Surrogate-model predictions

Hf3Al3C5(0001) on Y5Ge3(10-10)
functional: ML-estimated r²SCAN+rVV10
work of separation per unit area: 2.68 J m⁻²

ε-GaSe(0001) on MgTi2O5(001)
functional: ML-estimated r²SCAN+rVV10
work of separation per unit area: 0.27 J m⁻²

TiTe2(0001) on Os(0001)
functional: ML-estimated r²SCAN+rVV10
work of separation per unit area: 1.54 J m⁻²

Re(0001)–CeO2(110) (fluorite structure) interface
functional: ML-estimated r²SCAN+rVV10
remark: this method failed a lab check: a work of adhesion's change between two substrates
interface separation energy: 1.82 J m⁻²

MgF2(110) on AlP(110)
functional: ML-estimated r²SCAN+rVV10
work of separation per unit area: 1.14 J m⁻²

LaCuO3(11-20) on Ta(110)
functional: ML-estimated r²SCAN+rVV10
work of separation per unit area: 5.9 J m⁻²

TaAs2(20-1) on Ni(100)
functional: ML-estimated r²SCAN+rVV10
work of separation per unit area: 3.23 J m⁻²

CoSi(110) on Sm(0001)
functional: ML-estimated r²SCAN+rVV10
work of separation per unit area: 3.23 J m⁻²

BaMg2Bi2(0001) on cubic CsPbBr3(100)
functional: ML-estimated r²SCAN+rVV10
work of separation per unit area: 0.64 J m⁻²

Ta4AlC3(0001) on SiC(111)B [F-43m]
functional: ML-estimated r²SCAN+rVV10
remark: this method failed a lab check: work of separation
work of separation per unit area: 5.43 J m⁻²

Mo2B(101) on TiSe2(0001)
functional: ML-estimated r²SCAN+rVV10
work of separation per unit area: 1.84 J m⁻²

F-43m GaP(100) on P4/nmm SrTiN2(001)
functional: ML-estimated r²SCAN+rVV10
work of separation per unit area: 1.34 J m⁻²